Surrogate-model predictions

{"formula": "monoclinic HfO2", "case": "Al on Hf's site next to P on O's site", "xc": "ML-HSE06", "remark": "shallow levels aren't counted", "+2/-2 thermodynamic level (from VBM) [eV]": 3.01}
{"formula": "monoclinic ZrO2", "case": "Ti on Zr's site next to interstitial Na", "xc": "ML-estimated HSE06", "remark": "shallow levels aren't counted", "thermodynamic +2/+1 level above the valence band [eV]": 0.3}
{"formula": "wurtzite GaN", "case": "C_N substitution paired with an O atom at an interstitial site", "xc": "ML-predicted HSE06", "remark": "shallow levels aren't counted", "position of the +4/+3 level above the VBM [eV]": 0.2}
{"formula": "wurtzite AlN", "case": "nearest-neighbour configuration of a vacancy left by a missing Al atom and Mn on the Al sublattice", "xc": "surrogate HSE06", "remark": "shallow levels aren't counted", "thermodynamic +2/+1 level above the valence band [eV]": 0.55}
{"formula": "4H-SiC", "case": "substitutional Al on the C sublattice paired with an O_i interstitial", "xc": "surrogate HSE06", "remark": "shallow levels aren't counted", "ε(+2/+1) referenced to the valence band edge [eV]": 0.46}
{"formula": "α-Al2O3", "case": "Hf on Al's site next to Sr on Al's site", "xc": "ML-estimated HSE06", "remark": "shallow levels aren't counted", "E(-1/-2) − E_VBM [eV]": 7.69}
{"formula": "HfZrO4", "sg": "Pc", "case": "Hf_i-K_i pair, an ordered alloy", "xc": "ML-predicted HSE06", "remark": "shallow levels aren't counted", "energy of the +5/+3 transition above the valence band top [eV]": 3.64}